Estimates from a network trained on simulations for materials that may not exist

1. Mo3Ga on top of CdS (0001): ML-DFT-r2SCAN interfacial energy σ 1.06 J m-2
2. ScGa on top of N-terminated diamond (110): ML-DFT-r2SCAN interfacial energy σ 4.01 J m-2
3. PdZn on top of GaAs (100): ML-DFT-r2SCAN interfacial energy σ 1.03 J m-2
4. ScB2 on top of Si (100): ML-DFT-r2SCAN interfacial energy σ 1.48 J m-2